Rough figures, taken from calculations and perturbed at random

hafnium zirconate (Pc), N_O-Ti_Hf associate, ordered alloy structure
functional: approximate HSE
trap level Et − Ev (−1/−2): 4.49 eV